ML-r²SCAN+rVV10 with HSE06 band edges gives WO₃(010) with a Ta(110) overlayer an n-type Schottky barrier of -0.2 eV.

ML-r²SCAN+rVV10 with HSE06 band edges gives corundum-structured In₂O₃(011̄2) with a W(110) overlayer an n-type Schottky barrier of -0.6 eV.